Task: estimate the ML-DFT-r2SCAN result for Al1 Sr2 Y3 [P-3m1].
Answer: K0 30.3 GPa

Q: What does ML-DFT-r2SCAN give for the NbB2/Ga2AsP (001) interface?
A: The interface energy per unit area is 1.26 J m⁻².

Task: estimate the ML-r²SCAN+rVV10 result for As3 Hg4 Li8 Se8 Tc1 Te8 [C2].
Answer: shear modulus G 9.7 GPa

Q: What does ML-DFT-r2SCAN give for F1 I2 In1 Sr1 (001) [P4/nmm]?
A: The valence band maximum below the vacuum level is 5.66 eV.

Q: What does ML-DFT-r2SCAN give for Al1 Fe2 (10-12) [P63/mmc]?
A: The vacuum work function is 4.16 eV.

Task: estimate the ML-DFT-r2SCAN result for Ti2NbMo3 [Cmmm].
Answer: formation enthalpy -0.05 eV/atom

Q: What does ML-r²SCAN with hybrid band edges give for a film of HfO2 on InGaP2 (remark: a learned potential made the glass; this method failed a lab check)?
A: The electron injection barrier is 2.02 eV.

Task: estimate the ML-DFT-r2SCAN result for Ba2 Ca1 Ni4 Sn3 [P-4m2].
Answer: plasma frequency ωp 3.04 eV